## Mg2Pt4GaSn3 in P-4m2
ML-r2SCAN meta-GGA results
solar absorptance of an opaque sample: 34.1 %

## MgVSe2 in #166
ML-r2SCAN+rVV10 and r2SCAN results
Fröhlich polaron coupling constant for holes: 1.82

## LaAsMgO4 in #2
ML-r2SCAN+rVV10 results
cohesive energy: 5.65 eV atom⁻¹

## Sr3CdSb2O9 in #164
ML-r2SCAN meta-GGA results
n-type DOS effective mass: 0.246 m_e